Estimates for ideal, clean interfaces

{"formula": "tantalum(110)/strontium fluoride (110) (fluorite type) interface", "xc": "surrogate r2SCAN+rVV10", "remark": "this method failed a lab check: a work of adhesion's change between two substrates", "reversible work per unit area to separate the interface into two free surfaces [J/m^2]": 0.75}
{"formula": "Pm-3m ScPt(111) on R-3c GaF3(0001)", "xc": "surrogate r2SCAN+rVV10", "remark": "this method failed a lab check: work of separation", "work per unit area to separate the interface into two free surfaces [J/m^2]": 3.12}
{"formula": "potassium selenide (110) [Fm3̄m]/tin niobate (100) [C2/c]", "xc": "surrogate r2SCAN+rVV10", "work per unit area to separate the interface into two free surfaces [J/m^2]": 0.8}
{"formula": "Cmcm SrSn(010) on P-3m1 Pr2O2S(0001)", "xc": "surrogate r2SCAN+rVV10", "remark": "this method failed a lab check: work of separation", "work per unit area to separate the interface into two free surfaces [J/m^2]": 0.61}
{"formula": "Fm-3m CoSi2(111) on R-3m Sr3V2O8(0001)", "xc": "surrogate r2SCAN+rVV10", "remark": "this method failed a lab check: work of separation", "work per unit area to separate the interface into two free surfaces [J/m^2]": 0.6}
{"formula": "Ba₂ZnSb₂(010) [Ibam]/AgYTe₂(001) [P4̄2₁m]", "xc": "surrogate r2SCAN+rVV10", "work per unit area to separate the interface into two free surfaces [J/m^2]": 0.66}
{"formula": "Sc₅Ge₃(101̄0) [P6₃/mcm]/lanthanum oxysulfide (011̄1) [P3̄m1]", "xc": "surrogate r2SCAN+rVV10", "remark": "this method failed a lab check: work of separation", "work per unit area to separate the interface into two free surfaces [J/m^2]": 1.55}
{"formula": "Ba₃SnO(110) [Pm3̄m]/cesium oxide (101̄4) [R3̄m]", "xc": "surrogate r2SCAN+rVV10", "remark": "this method failed a lab check: work of separation", "work per unit area to separate the interface into two free surfaces [J/m^2]": 0.64}